Estimates from a network trained on simulations for known or invented materials:

We ran ML-r2SCAN+rVV10 on Ge17Si83 glass (remark: a learned potential made the glass) and found that its gravimetric density is 3.91 g cm⁻³.